Surrogate-model predictions

Calculations on one C atom in place of a host O atom paired with substitutional Ag on the Hf site at nearest-neighbour distance in monoclinic HfO2 in P21/c with ML-estimated HSE06 yield a binding energy of the complex formed via Ag_Hf(-1) + C_O(+6) → Ag_Hf–C_O(+5) of 3.08 eV.
With surrogate HSE06, we obtain for one Be atom in an interstitial position with the Cu_i defect as its nearest neighbour in alpha-Al2O3 (remark: shallow levels aren't counted) a +5/+4 level below the conduction band minimum of 7.84 eV.
With estimated r2SCAN, we obtain for diffusing Ca interstitials in the +2 charge state in GeO2 in P42/mnm (rutile) an activation energy for migration of 0.43 eV.
With ML-HSE06, we obtain for substitutional La on the Ga sublattice next to P replacing an O atom in β-Ga2O3 (remark: shallow levels aren't counted) a +1/0 thermodynamic level (from VBM) of 2.77 eV.
With estimated r2SCAN, we obtain for Ca interstitial carrying total charge +2 in SiC in P63mc (4H) a rate-limiting migration barrier of 2.26 eV.
Calculations on Te at a site normally held by Ge directly beside P substituting for Ge in germanium with estimated HSE06 yield a binding energy (positive if they attract) (P_Ge(+1) + Te_Ge(+2) + e⁻ → P_Ge–Te_Ge(+2)) of -0.26 eV.
Calculations on the Ag_Si substitutional defect paired with substitutional Pd on the Si site at nearest-neighbour distance in c-Si with ML-HSE06 yield a complex binding energy with E_F at the valence band's top of 1.34 eV.
With ML-r2SCAN, we obtain for mobile interstitial Pd in the 0 charge state in tetragonal ZrO2 a migration barrier of 1.26 eV.